Surrogate-model predictions

theta-Al2O3, Ga on Al's site next to N on O's site by estimated HSE06 => binding energy of the complex formed via Ga_Al(0) + N_O(-1) → Ga_Al–N_O(-1) 0.17 eV
wurtzite GaN [P63mc], Y replacing a Ga atom beside Mn at a Ga site by estimated HSE06 => binding energy (positive if they attract) (Mn_Ga(0) + Y_Ga(0) → Mn_Ga–Y_Ga(0)) 0.24 eV
HfO2 [Pca21], Si on the Hf site paired with a W_Hf substitution by ML-predicted HSE06 => binding energy of the -1 complex 0.17 eV
β-SiC, S on C's site next to interstitial N by ML-estimated HSE06 => charge-neutral pair binding energy 1.47 eV
silicon, interstitial Cr directly beside the H_i defect by estimated HSE06 => charge-conserving binding energy for Cr_i(+1) + H_i(-1) → Cr_i–H_i(0) 1.61 eV